# Surrogate-model predictions for real and hypothetical materials (not calculations)

Calculations on Hf28AlInAs2N3 [P-4m2] with ML-DFT (r2SCAN) yield a bulk modulus (K) of 131 GPa.
Calculations on Sm₂O₂Se [P3̄m1] with ML-DFT (r2SCAN) yield a bulk modulus (K) of 115 GPa.
With ML-r²SCAN+U+rVV10, we obtain for Cu₂₀NbO₄₀As₇ [P1] a bulk modulus (K) of 84 GPa.
With ML-DFT (r2SCAN), we obtain for Ho₂Al₄Ge₃Rh₆W₄ [P6/mmm] a bulk modulus (K) of 187 GPa.
Calculations on La2W3O12 [C2/c] with ML-r²SCAN+U yield a bulk modulus (K) of 61 GPa.
With ML-r²SCAN+rVV10, we obtain for Ac₄GePO [I4mm] a bulk modulus (K) of 59 GPa.
Calculations on Hg₂₁Cd₇Mg₄Te₈Se₂₄ [P2/c] with ML-r²SCAN+rVV10 yield a bulk modulus (K) of 40 GPa.
Calculations on Zn₁₆Ag₇TlB₈O₃₂ [P6₃mc] with ML-DFT (r2SCAN) yield a bulk modulus (K) of 139 GPa.
With ML-r²SCAN+rVV10, we obtain for C₉H₁₈B₁₀ [P1̄] a bulk modulus (K) of 13 GPa.
Calculations on GaAg4Hf5 [P4/mmm] with ML-DFT (r2SCAN) yield a bulk modulus (K) of 120 GPa.
With ML-DFT (r2SCAN), we obtain for Li2CaSiO4 [P63cm] a bulk modulus (K) of 95 GPa.
With ML-DFT (r2SCAN), we obtain for Ag₄TeSe [C2/c] a bulk modulus (K) of 42 GPa.
Calculations on Pd5SbP [P4/mmm] with ML-DFT (r2SCAN) yield a bulk modulus (K) of 164 GPa.
With ML-r²SCAN+rVV10, we obtain for Sc₃₀Ge₃Sb₄Te₉ [Imm2] a bulk modulus (K) of 78 GPa.
Calculations on Mo₃Ta₃La₃K₉N₁₇ [P2₁] with ML-DFT (r2SCAN) yield a bulk modulus (K) of 58 GPa.
With ML-DFT (r2SCAN), we obtain for the Mg-Ta-Ti-Cr compound Mg₃Ta₄Ti₁₅Cr₃ [R3̄m] a bulk modulus (K) of 110 GPa.
With ML-DFT (r2SCAN), we obtain for the yttrium palladium silicide YPdSi [P2/m] a bulk modulus (K) of 116 GPa.
With ML-DFT (r2SCAN), we obtain for Li3F [Fm-3m] a bulk modulus (K) of 28 GPa.
Calculations on Bi₃Sb₄As₃P₂ [Pm] with ML-r²SCAN+rVV10 yield a bulk modulus (K) of 38 GPa.
With ML-DFT (r2SCAN), we obtain for the Ca-Mn-Ag-Co compound Ca₂MnAgCo [P4/mmm] a bulk modulus (K) of 45 GPa.
Calculations on the lutetium indium oxide Lu₃InO [Pm3̄m] with ML-DFT (r2SCAN) yield a bulk modulus (K) of 94 GPa.
With ML-DFT (r2SCAN), we obtain for the Sr-Mg-Ni compound Sr₂MgNi₂ [C2/c] a bulk modulus (K) of 37 GPa.
Calculations on C₁₄H₈MnF₄N₄O₄ [P1̄] with ML-r²SCAN+rVV10 yield a bulk modulus (K) of 16 GPa.
With ML-DFT (r2SCAN), we obtain for the thallium tungsten oxide Tl₂WO₆ [P222₁] a bulk modulus (K) of 115 GPa.